The numbers that follow are not calculations or measurements: all are machine-learned estimates of what the specified method would give. Some random noise has been added.

Entry for the S–vacancy complex (SO–VBe) in wurtzite beryllium oxide: ML-predicted HSE06 hybrid DFT binding energy E_b (energy cost of separating the pair) for neutral pair from neutral constituents = about 4.0 eV.
Going by ML-predicted HSE06 hybrid DFT, the binding energy (positive if they attract) (between neutral defects) for interstitial Al next to interstitial B in Cu2O (Pn-3m) should be 1.7 eV.
What does ML-predicted HSE06 hybrid DFT give for the binding energy (positive if they attract) (between neutral defects) of the S_C-Nb_i complex in cubic diamond (carbon)? 1.5 eV.
According to ML-predicted HSE06 hybrid DFT, the incremental binding energy (separate cluster and interstitial minus the combined complex, all neutral) for an extra Ta atom between lattice sites added to a monovacancy with one C substituted in its first shell in α-Ge equals 4.9 eV.
With ML-predicted HSE06 hybrid DFT, the E_bind (positive = bound) for neutral defects for a vacancy of Si next to Y on Si's site in zinc-blende SiGe (F-43m, an ordered alloy) is 2.89 eV.
ML-predicted r2SCAN meta-GGA | the Au_i defect at the interface of Cr on Si (111) (remark: an idealized interface) | interfacial dopant segregation energy | -2.6 eV
What does ML-predicted r2SCAN meta-GGA give for the dopant segregation energy (positive if the dopant prefers the semiconductor interior to every interface site) of a single Zr interstitial in the interfacial region of Pd (fcc)/Si (111) (remark: an idealized interface)? about -2.1 eV.
According to ML-predicted r2SCAN+rVV10, the interfacial work of separation (both surfaces relaxed, impurity retained by the one that binds it more strongly) for the Ni (111)/LiTaO3 (11-20) (lithium niobate type) junction incorporating H at 0.73 monolayer coverage (remark: this method failed a lab check: a work of adhesion's change between two substrates) equals 0.4 J m-2.
For bismuth at a substitutional site complexed with a hafnium interstitial in diamond-cubic Ge (No. 227), the pair binding energy (neutral pair from neutral constituents, positive if bound) expected from ML-predicted HSE06 hybrid DFT is about 0.5 eV.
Evaluating the attachment energy (one extra neutral interstitial joining a neutral cluster, positive if bound) for Au at an interstitial site added to the vacancy-centred P3V cluster in Si with ML-predicted HSE06 hybrid DFT gives about 4.7 eV.
According to ML-predicted HSE06 hybrid DFT, the complex binding energy (energy cost of separating the pair) for neutral defects for the Co_Si-Pd_i complex in diamond cubic Si equals 1.6 eV.
Going by ML-predicted r2SCAN+rVV10, the relaxed work of adhesion for Ag (111) deposited over 0.67 ML of O on Mo5Si3 (101) (W5Si3 type) (remark: this method has passed no lab check, and failed one on pairs that react) should be 0.89 J m-2.
Note that the ML-predicted r2SCAN meta-GGA work of separation (relaxed separated slabs minus the joined interface, per unit area, with the impurity on its preferred side) for the In (101)/Ti-ended Ti5Si3 (0001) (Mn5Si3 type) stack with C at an areal density of 11.2 nm^-2 between the layers (remark: not checked against measurements) is 0.7 J m-2.
The ML-predicted HSE06 hybrid DFT binding energy (positive if they attract) (between neutral defects) for the (Li_Si + As_Si) complex in zinc-blende SiGe (an ordered alloy) is 1.2 eV.
ML-predicted r2SCAN meta-GGA predicts the interfacial dopant segregation energy for the Fe_i defect at the interface that Si (001) forms with Gd (remark: an idealized interface) to be about -2.0 eV.
Applied to interstitial Li located at the Si (110)/WN boundary (remark: an idealized interface), ML-predicted r2SCAN meta-GGA gives the dopant segregation energy as -1.4 eV.
The interfacial work of separation (both surfaces relaxed, impurity retained by the one that binds it more strongly) that ML-predicted r2SCAN meta-GGA assigns to Al-ended Ti2AlN (0001) (211 MAX type) coated with In (101), with 1.2e15 H atoms per square centimetre at the boundary (remark: not checked against measurements) is 0.7 J m-2.
